Machine-learning estimates, not calculations

{"formula": "cubic ScB12 (111)/ε-Ni3N (0001) junction", "xc": "ML-estimated r²SCAN+rVV10", "work of separation (WoS) [J/m²]": 5.57}
{"formula": "orthorhombic Zn2SnO4 (101) [spinel (111)]/orthorhombic RuSb2 (010) junction", "xc": "ML-estimated r²SCAN+rVV10", "work of separation (WoS) [J/m²]": 0.87}
{"formula": "P63/mmc Ti3Al(10-10) on Pm-3m MgPd(111)", "xc": "ML-estimated r²SCAN+rVV10", "work of separation (WoS) [J/m²]": 3.3}
{"formula": "orthorhombic Pt2Ge3 (201)/tetragonal Pt2Si (112) junction", "xc": "ML-estimated r²SCAN+rVV10", "work of separation (WoS) [J/m²]": 2.4}
{"formula": "Ce (001) on LaOBr (001)", "xc": "ML-estimated r²SCAN+rVV10", "remark": "this method failed a lab check: a work of adhesion's change between two substrates", "interfacial cleavage energy [J/m²]": 0.74}
{"formula": "cubic Co2MnSi (111)/zircon-type ZrSiO4 (100) junction", "xc": "ML-estimated r²SCAN+rVV10", "remark": "this method failed a lab check: work of separation", "work of separation (WoS) [J/m²]": 1.35}
{"formula": "P-3m1 Ni2In3(10-10) on P4/mbm Ta3B2(111)", "xc": "ML-estimated r²SCAN+rVV10", "work of separation (WoS) [J/m²]": 4.08}
{"formula": "rhombohedral Ti2O3 (11-20)/tetragonal Zr2Ni (101) junction", "xc": "ML-estimated r²SCAN+rVV10", "work of separation (WoS) [J/m²]": 2.63}
{"formula": "trigonal PtSe2 (0001)/tetragonal Sr2ZnN2 (001) junction", "xc": "ML-estimated r²SCAN+rVV10", "remark": "this method failed a lab check: work of separation", "work of separation (WoS) [J/m²]": 0.68}
{"formula": "H-phase Ti2AlN (0001)/orthorhombic AlInN2 (100) [wurtzite (11-20)] junction", "xc": "ML-estimated r²SCAN+rVV10", "remark": "this method failed a lab check: work of separation", "work of separation (WoS) [J/m²]": 3.8}
{"formula": "cubic NiAl (110)/cubic LaSn3 (110) junction", "xc": "ML-estimated r²SCAN+rVV10", "work of separation (WoS) [J/m²]": 1.7}
{"formula": "monoclinic TaAs2 (10-1)/yellow TlI (001) junction", "xc": "ML-estimated r²SCAN+rVV10", "remark": "this method failed a lab check: work of separation", "work of separation (WoS) [J/m²]": 0.44}
{"formula": "rhombohedral B6As (10-11)/orthorhombic LaLuO3 (001) junction", "xc": "ML-estimated r²SCAN+rVV10", "work of separation (WoS) [J/m²]": 2.13}
{"formula": "hexagonal WC (11-20)/tetragonal TeO2 (101) junction", "xc": "ML-estimated r²SCAN+rVV10", "remark": "this method failed a lab check: work of separation", "work of separation (WoS) [J/m²]": 2.26}
{"formula": "rhombohedral perovskite LaCuO3 (11-20)/orthorhombic Y3TaO7 (100) junction", "xc": "ML-estimated r²SCAN+rVV10", "remark": "this method failed a lab check: work of separation", "work of separation (WoS) [J/m²]": 1.28}
{"formula": "hexagonal AuSn (0001)/NaCl-type GdSb (100) junction", "xc": "ML-estimated r²SCAN+rVV10", "work of separation (WoS) [J/m²]": 1.79}